# Values estimated by a neural network for materials that may not exist (not simulated directly)

With ML-r2SCAN, we obtain for tetragonal Ge₂La₄NbPt₇Sb₆ [P4̄m2, tetragonal] a worst-axis ρ_0λ of 99 ×10⁻¹⁶ Ω m².
Calculations on tetragonal HfInRu₂ [P4/mmm, tetragonal] with ML-r2SCAN yield a worst-axis ρ_0λ of 14 ×10⁻¹⁶ Ω m².
Calculations on tetragonal Bi₂Cu₅In [I4/mmm, tetragonal] with ML-r2SCAN yield a worst-axis ρ_0λ of 16 ×10⁻¹⁶ Ω m².
With ML-r2SCAN, we obtain for Ni7Ga2Bi [I4/mmm] a worst-axis ρ_0λ of 18 ×10⁻¹⁶ Ω m².
With ML-r2SCAN, we obtain for orthorhombic PdS₃Y₄ [Cmmm, orthorhombic] a worst-axis ρ_0λ of 28 ×10⁻¹⁶ Ω m².
With ML-r2SCAN, we obtain for triclinic GeNbPt [P1, triclinic] a worst-axis ρ_0λ of 39 ×10⁻¹⁶ Ω m².
With ML-r2SCAN, we obtain for tetragonal Cr₂Ir₇Y₃ [P4/mbm, tetragonal] a worst-axis ρ_0λ of 34 ×10⁻¹⁶ Ω m².
Calculations on Ac5CuGa3 [P63/mcm] with ML-r2SCAN yield a worst-axis ρ_0λ of 35 ×10⁻¹⁶ Ω m².
With ML-r2SCAN, we obtain for rhombohedral Lu₂N₂S₂V [R3̄m, rhombohedral] a worst-axis ρ_0λ of 325 ×10⁻¹⁶ Ω m².
With ML-r2SCAN, we obtain for monoclinic CuSnZn [C2/m, monoclinic] a worst-axis ρ_0λ of 13 ×10⁻¹⁶ Ω m².
With ML-r2SCAN, we obtain for orthorhombic Ag₂BaIn₄ [Cmmm, orthorhombic] a worst-axis ρ_0λ of 31 ×10⁻¹⁶ Ω m².
Calculations on tetragonal AgRh₄Si₅ [P4/mmm, tetragonal] with ML-r2SCAN yield a worst-axis ρ_0λ of 44 ×10⁻¹⁶ Ω m².
Calculations on monoclinic BaInPt₂Sn [P2₁/m, monoclinic] with ML-r2SCAN+rVV10 yield a worst-axis ρ_0λ of 30 ×10⁻¹⁶ Ω m².
With ML-r2SCAN, we obtain for monoclinic BiPu₄SSe₂ [P2/m, monoclinic] a worst-axis ρ_0λ of 95 ×10⁻¹⁶ Ω m².
With ML-r2SCAN, we obtain for Cu15La4Te [P4/mmm] a worst-axis ρ_0λ of 46 ×10⁻¹⁶ Ω m².
With ML-r2SCAN, we obtain for TiIn6Te [Cmmm] a worst-axis ρ_0λ of 25 ×10⁻¹⁶ Ω m².
Calculations on tetragonal AlGe₃La₂Rh₄ [P4̄m2, tetragonal] with ML-r2SCAN yield a worst-axis ρ_0λ of 29 ×10⁻¹⁶ Ω m².
With ML-r2SCAN, we obtain for monoclinic MgN₃NdSc [P2₁/m, monoclinic] a worst-axis ρ_0λ of 42 ×10⁻¹⁶ Ω m².
With ML-r2SCAN, we obtain for orthorhombic Mg₅Sc₆Zn [Cmmm, orthorhombic] a worst-axis ρ_0λ of 17 ×10⁻¹⁶ Ω m².
With ML-r2SCAN, we obtain for orthorhombic Al₄BiRhY₂ [Amm2, orthorhombic] a worst-axis ρ_0λ of 32 ×10⁻¹⁶ Ω m².
Calculations on orthorhombic BePd₂ [Pnma, orthorhombic] with ML-r2SCAN yield a worst-axis ρ_0λ of 17 ×10⁻¹⁶ Ω m².
With ML-r2SCAN, we obtain for Ti3Mn2Sb3 [P-62m] a worst-axis ρ_0λ of 43 ×10⁻¹⁶ Ω m².
With ML-r2SCAN, we obtain for monoclinic CuLi₄Pt [C2/m, monoclinic] a worst-axis ρ_0λ of 17 ×10⁻¹⁶ Ω m².
Calculations on monoclinic GaPtTi₄ [C2/m, monoclinic] with ML-r2SCAN yield a worst-axis ρ_0λ of 25 ×10⁻¹⁶ Ω m².
With ML-r2SCAN, we obtain for orthorhombic In₇La₄Rh₃Y [Pnma, orthorhombic] a worst-axis ρ_0λ of 57 ×10⁻¹⁶ Ω m².
With ML-r2SCAN, we obtain for tetragonal CInTa₂Ti [P4/mmm, tetragonal] a worst-axis ρ_0λ of 19 ×10⁻¹⁶ Ω m².
With ML-r2SCAN, we obtain for Zn4Cr2Co9NiAu6 [P-3m1] a worst-axis ρ_0λ of 27 ×10⁻¹⁶ Ω m².
With ML-r2SCAN, we obtain for orthorhombic AlGe₂Mn₃ [Pmc2₁, orthorhombic] a worst-axis ρ_0λ of 37 ×10⁻¹⁶ Ω m².
With ML-r2SCAN, we obtain for hexagonal IrNb₂V₃ [P6₃/mmc, hexagonal] a worst-axis ρ_0λ of 16 ×10⁻¹⁶ Ω m².
Calculations on orthorhombic Pt₂Si [Cmcm, orthorhombic] with ML-r2SCAN yield a worst-axis ρ_0λ of 22 ×10⁻¹⁶ Ω m².
Calculations on hexagonal CoSiZn₃ [P6₃mc, hexagonal] with ML-r2SCAN yield a worst-axis ρ_0λ of 32 ×10⁻¹⁶ Ω m².
With ML-r2SCAN, we obtain for hexagonal Ca₂Co₃Zn [P6₃/mmc, hexagonal] a worst-axis ρ_0λ of 29 ×10⁻¹⁶ Ω m².